Surrogate-model predictions

P6/mmm Li3N(10-10) on R-3m Bi2Te3(0001) by ML-predicted r2SCAN+rVV10 => work of separation (WoS) 0.57 J/m^2
film of Pnma Ir2Si (001) on C2/m As2Te3 (100) by ML-predicted r2SCAN+rVV10 (remark: this method failed a lab check: work of separation) => work of separation (WoS) 1.58 J/m^2
film of Immm Nb3B4 (001) on I4/mmm BaO2 (110) by ML-predicted r2SCAN+rVV10 (remark: this method failed a lab check: work of separation) => work of separation (WoS) 4.5 J/m^2
film of P42/mnm CrO2 (110) on F-43m GaSb (100) by ML-predicted r2SCAN+rVV10 (remark: this method failed a lab check: work of separation) => work of separation (WoS) 1.12 J/m^2
film of Cmcm ScGe (001) on P6/mmm VB2 (10-11) by ML-predicted r2SCAN+rVV10 => work of separation (WoS) 2.44 J/m^2
film of P-3m1 Ti2O (10-10) on I-42d MgGeP2 (001) by ML-predicted r2SCAN+rVV10 (remark: this method failed a lab check: work of separation) => work of separation (WoS) 3.41 J/m^2
Ca(111) on NaCl(110) (rock salt structure) by ML-predicted r2SCAN+rVV10 (remark: this method failed a lab check: a work of adhesion's change between two substrates) => interfacial cleavage energy 0.51 J/m^2
film of Im-3m Mo (111) on Pm-3m Ba3SnO (100) by ML-predicted r2SCAN+rVV10 => work of separation (WoS) 2.11 J/m^2